At the ML-r²SCAN+rVV10 level, triclinic GdCoTe2P4Ru [#1] shows a predicted bandgap energy of 0.19 eV.

According to ML-r²SCAN+U, monoclinic WV4O9 [#13] has a hole effective mass mh* of 7.6 m_e.

According to ML-HSE06, tetragonal CuGa5Te8 [#111] has an electronic part of the relative permittivity (εel) of 9.4.

According to ML-HSE06, Rb3As2O5F2 [Cmcm] has a predicted bandgap energy of 2.30 eV.

According to ML-r²SCAN+rVV10, rhombohedral V6Se4S2O33 [#166] has an elastic shear modulus of 31.1 GPa.

At the ML-HSE06 level, a bromine atom occupying a sulfur lattice site (Br_S) in tetragonal Cu2WS4 [#121] (remark: further charges may be stable) shows an E(0/+1) - E_VBM of 1.34 eV.

At the ML-r²SCAN+U level, orthorhombic Sr2V2O5 [#62] (remark: without LO-TO splitting) shows a highest Γ-point phonon frequency of 740 cm-1.

At the ML-r²SCAN+rVV10 level, amorphous La54Te38Ti8 oxide (remark: a learned potential made the glass) shows a material density of 5.72 g/cm^3.

At the ML model of a dielectric-dependent hybrid + SOC level, Ca0.5Pb0.5TiO3/Ba0.5Pb0.5TiO3 on SrGeO3(001) (remark: this method failed a lab check) shows an Ev(Ca0.5Pb0.5TiO3) - Ev(Ba0.5Pb0.5TiO3) of 0.29 eV.

According to ML-r2SCAN, rhombohedral Mg3IrRu2 [#166] has an elastic shear modulus of 59 GPa.

According to ML-r²SCAN+rVV10, MgSc2S4 (110)/monoclinic Ga2O3 (100) (remark: this method failed a lab check) has an interface separation energy of 0.54 J/m².

At the ML-r2SCAN level, Zr4Ti4SiBN2 [Pm] (remark: without LO-TO splitting) shows a highest Γ-point phonon frequency of 595 cm-1.

At the ML-r²SCAN+rVV10 level, monoclinic C10H10Cl2N2O2 [#4] shows an electron band mass of 5.1 m_e.

According to ML-RPBE, the orthorhombic Sc4RhSe3 (010) surface [#65] has a DFT-RPBE adsorption energy E_ads of H of -0.40 eV.

According to ML-r²SCAN+rVV10 with HSE06 band edges, 1L-ZrSe2 contacted by Rh (111) (remark: this method failed a lab check) has an n-type barrier height of 0.41 eV.

According to ML-r2SCAN, cubic Ge28Dy4C31 [#215] has a total (electronic + ionic) dielectric constant of 15.9.